Surrogate-model predictions

Within ML-predicted r2SCAN+rVV10, Pm-3m TmMg(110) on I41md TaP(103) is found to have a work of separation of 2.9 J/m².